CuNi2Mn3(PO4)6 (P1) by ML-r2SCAN+U -> DOS effective mass md* of the conduction band 2.6 mₑ
Au2PPuSe4 (I222, orthorhombic) by ML-r2SCAN+rVV10 -> DOS effective mass md* of the conduction band 4 mₑ
O3Se (P-1, triclinic) by ML-r2SCAN -> DOS effective mass md* of the conduction band 0.8 mₑ
ZnHf2O5 (Cmcm) by ML-r2SCAN -> DOS effective mass md* of the conduction band 0.5 mₑ
BrF2ORb5 (Immm, orthorhombic) by ML-r2SCAN+rVV10 -> DOS effective mass md* of the conduction band 0.4 mₑ
sodium zirconium selenide Na2ZrSe3 (P2_1/c, monoclinic) by ML-r2SCAN+rVV10 -> DOS effective mass md* of the conduction band 2.0 mₑ
barium cobalt vanadium oxide BaCo2V2O8 (I4_1/acd, tetragonal) by ML-r2SCAN+U -> DOS effective mass md* of the conduction band 9 mₑ
MgMnO7P2 (C2, monoclinic) by ML-r2SCAN+U -> DOS effective mass md* of the conduction band 0.5 mₑ
As2Ba4O (I4_1/amd, tetragonal) by ML-r2SCAN+rVV10 -> DOS effective mass md* of the conduction band 0.4 mₑ
manganese tin sulfide MnSn4S5 (I4, tetragonal) by ML-r2SCAN+rVV10 -> DOS effective mass md* of the conduction band 0.6 mₑ
cesium tantalum iodide Cs2TaI6 (Fm-3m, cubic) by ML-r2SCAN+rVV10 -> DOS effective mass md* of the conduction band 2.3 mₑ
GeMnOSe (P2_1/c, monoclinic) by ML-r2SCAN -> DOS effective mass md* of the conduction band 2.1 mₑ
F10HfK2LaLi (R3, rhombohedral) by ML-r2SCAN -> DOS effective mass md* of the conduction band 40 mₑ
sodium indium selenide NaInSe2 (P2/m, monoclinic) by ML-r2SCAN+rVV10 -> DOS effective mass md* of the conduction band 0.3 mₑ
C14H12CoN4O5 (C2/m, monoclinic) by ML-r2SCAN+rVV10 -> DOS effective mass md* of the conduction band 7 mₑ
C12H8CuN4O2 (P-1, triclinic) by ML-r2SCAN+rVV10 -> DOS effective mass md* of the conduction band 13 mₑ
cadmium sodium sulfide CdNa2S4 (Cccm, orthorhombic) by ML-r2SCAN -> DOS effective mass md* of the conduction band 1.1 mₑ
Cr3MgO24V6 (P1, triclinic) by ML-r2SCAN+U -> DOS effective mass md* of the conduction band 7 mₑ
sodium silver scandium chloride NaAgScCl6 (C2, monoclinic) by ML-r2SCAN+rVV10 -> DOS effective mass md* of the conduction band 8 mₑ
yttrium sodium fluoride YNa3F6 (P2_1/c, monoclinic) by ML-r2SCAN -> DOS effective mass md* of the conduction band 0.6 mₑ
silver thallium zinc fluoride AgTlZnF4 (I4mm, tetragonal) by ML-r2SCAN -> DOS effective mass md* of the conduction band 1.6 mₑ
Ba3InKP13Te6 (P-1, triclinic) by ML-r2SCAN+rVV10 -> DOS effective mass md* of the conduction band 1.8 mₑ
BaPtOF4 (P21/m) by ML-r2SCAN -> DOS effective mass md* of the conduction band 6 mₑ
GaIMnO6 (P-31c, trigonal) by ML-r2SCAN -> DOS effective mass md* of the conduction band 0.4 mₑ